# A fitted model's guesses for known or invented materials (not first-principles results)

Task: estimate the ML-r2SCAN meta-GGA result for a neutral Ni monovacancy (V_Ni) in Ca₂PtNi (P2₁/m, No. 11) (Ni-rich).
Answer: E_f 0.34 eV

Q: What does ML-r2SCAN+U give for a neutral P monovacancy (V_P) in CoHf₂O₂(PO₄)₂ (P2₁/c, No. 14) (P-rich)?
A: The E_f is 12.80 eV.